To the reader: each result here is what a machine-learned model estimates the named functional would give, not a calculation or measurement. Some random noise has been added.

For reference, the ML-predicted HSE06 cumulative binding energy for a monovacancy with one Al and two Zn substituted in its first shell in diamond-cubic Ge (Fd-3m) (remark: all defects neutral) is 2.87 eV.
Density functional theory with ML-predicted HSE06 puts the Eb (neutral pair from neutral constituents, isolated defects minus complex) for substitutional titanium neighboring substitutional lanthanum in germanium at 1.9 eV.
If ML-predicted HSE06 is used for the Cl-Li pair (Cl_N–Li_i) in BN (F-43m), the resulting association energy (energy cost of separating the pair) for neutral defects is 0.5 eV.
[ML-predicted HSE06] The pairing energy (neutral pair from neutral constituents, isolated defects minus complex) for the Co(i)-Pt(i) complex in 4H-SiC is about 2.7 eV.
Our ML-predicted r2SCAN estimate of the relaxed separation work (lower of the values for leaving the impurity on the film or on the substrate) for the scandium(0001)/sinoite-structured disilicon dinitride oxide (110) boundary decorated with chromium at a dose of 3.0e14 cm^-2 (remark: not checked against measurements) is about 2.3 J m-2.
[ML-predicted HSE06] The pair binding energy for neutral pair from neutral constituents (isolated defects minus complex) for Na on B's site next to P on B's site in h-BN (P63/mmc) is 4.8 eV.
ML-predicted HSE06 puts the trapping energy (energy released when the neutral cluster binds one more neutral interstitial) for interstitial zirconium held at a vacancy decorated with three Be on adjacent substitutional sites in diamond cubic Si (Fd-3m) at 2.8 eV.
The ML-predicted r2SCAN functional places the segregation energy (minimum dopant energy over interface sites minus its energy within the semiconductor) for the lanthanum monogermanide/silicon(110) interface with interstitial zirconium (remark: an idealized interface) at -2.2 eV.
For the (Y$_{B}$ + Pt$_{i}$) complex in zinc-blende boron nitride, ML-predicted HSE06 gives the complex binding energy (positive means attraction) for neutral pair from neutral constituents as 1.3 eV.
The predicted segregation energy (minimum dopant energy over interface sites minus its energy within the semiconductor) for the HfGe/SiGe(001) heterointerface hosting a single gold interstitial (remark: an idealized interface), using ML-predicted r2SCAN, is -2.6 eV.
With the ML-predicted r2SCAN functional, the relaxed separation work (lower of the values for leaving the impurity on the film or on the substrate) for a layer of gold(001) on a substrate of scheelite-structured hafnium germanate (001) with sulfur at an areal density of 6.0 nm^-2 sandwiched between them (remark: not checked against measurements) works out to 0.0 J m-2.
Turning to interstitial sulfur attached to the SbV complex in Si, the ML-predicted HSE06 capture energy (drop in energy on adding one neutral interstitial to the neutral cluster) amounts to 4.3 eV.
ML-predicted r2SCAN | substitutional gallium located at the silicon(001)/Ti3Sb boundary (remark: an idealized interface) | segregation energy per atom (most stable interface position minus a position inside the semiconductor) | -1.32 eV
ML-predicted HSE06 | the nearest-neighbour pair of one arsenic atom in place of a host Se atom and the zirconium adatom in 1L molybdenum diselenide | binding energy (drop in energy from two distant neutral defects to one neutral pair) | about 1.39 eV
For a Si–Re defect pair (Si_Al–Re_Al) in alpha-alumina, ML-predicted HSE06 gives the binding energy E_b (neutral pair from neutral constituents, isolated defects minus complex) as 1.07 eV.
The binding energy Eb (positive if bound) for neutral pair from neutral constituents for the (O_{i}–As_{Si}) defect complex in zinc-blende Si0.5Ge0.5 (long-range-ordered alloy), according to ML-predicted HSE06, is about 0.4 eV.
